Sb2Se [No. 10] / ML-r2SCAN+rVV10 / bulk modulus: 38 GPa